According to ML-DFT (r2SCAN), an AsTeO4Br(001) slab [I4/mmm, tetragonal] has an ionization potential of 7.42 eV.
At the ML-DFT (r2SCAN) level, a ZrSi2S6(001) slab [P2/m, monoclinic] shows an ionization potential of 6.60 eV.